Surrogate-model predictions

α-BeO, Ge_Be-H_i complex; ML-predicted HSE06; binding energy (positive if they attract) (Ge_Be(0) + H_i(+1) → Ge_Be–H_i(+1)) 2.52 eV
monoclinic HfO2, Y on Hf's site next to interstitial N; estimated HSE06; stabilization energy of the pair in Y_Hf(0) + N_i(+3) → Y_Hf–N_i(+3) 0.71 eV